| Crystal | Symmetry | Method | Shear modulus μ [GPa] |
|---|---|---|---|
| Sc₃Sb₂Se | P3̄m1, No. 164 | ML-r²SCAN+rVV10 | 47.3 |